- glassy Te-Si-Ti-La-O (cation ratio Te:Si:Ti:La = 44:27:22:7): ML-DFT-r2SCAN (remark: a learned potential made the glass) zero-frequency dielectric constant 15.3
- amorphous Hf56Mg38Al6 oxynitride with 48% N: ML-DFT-r2SCAN (remark: a learned potential made the glass) zero-frequency dielectric constant 18.8